Surrogate-model predictions

According to ML-estimated hybrid DFT (HSE06), interstitial Be next to interstitial C in monoclinic ZrO2 (space group P21/c) has a pair binding energy (Be_i (q = +2) + C_i (q = -2) -> (Be_i-C_i) (q = 0), energy cost of separating the pair) of 2.33 eV.
At the ML-estimated hybrid DFT (HSE06) level, As on Si's site next to Hf on Si's site in α-quartz SiO2 (space group P3221) shows a pair binding energy (neutral pair from neutral constituents, energy cost of separating the pair) of 0.35 eV.